Approximate values from a learned model for known or invented materials (not simulated directly).

Compound & Space group & Theory & Remark & Result \\
\hline
BaCaMgWO6(100) slab & No. 216 & ML-r²SCAN & - & E$_{vac}$ − E$_{VBM}$ 4.66 eV \\
SrGa$_{2}$Bi$_{2}$ & I4/mmm, #139 & ML-HSE06 & - & estimated VBM–CBM gap 0.00 eV \\
Ge$_{2}$Sb$_{2}$Te$_{5}$(0001) [P$\bar{3}$m1] grown on Rb$_{2}$S(111) [Fm$\bar{3}$m] & - & ML-r²SCAN+rVV10 with HSE06 band edges & - & band offset VBM(Ge$_{2}$Sb$_{2}$Te$_{5}$) − VBM(Rb$_{2}$S) 0.15 eV \\
(100) Na$_{2}$Fe$_{6}$Ge$_{2}$B$_{29}$ surface & C2/m, #12 & an ML model of the study of adsorption in HSE06+D4 (starting from r²SCAN+rVV10's structures) & - & CO adsorption energy (HSE06+D4) -1.63 eV \\
WC/Si(111) Schottky contact, with S segregation & - & ML-r²SCAN with HSE06 band edges & this method failed a lab check & Φ$_{Bn}$ 0.35 eV \\
Sr$_{9}$Ca$_{7}$Mg$_{8}$Mn$_{6}$Ir$_{2}$O$_{27}$ & Cc, #9 & ML-HSE06 & - & estimated VBM–CBM gap 2.41 eV \\
amorphous Si0.6Sn0.4O2 on monolayer WS2 & - & ML-r²SCAN with hybrid band edges & a learned potential made the glass; this method failed a lab check & electron injection barrier 0.00 eV \\
Na(110) coating on zircon-structured ZrSiO$_{4}$(101) & - & ML-r²SCAN+rVV10 & this method failed a lab check & work of interfacial separation per unit area 1.05 J m⁻² \\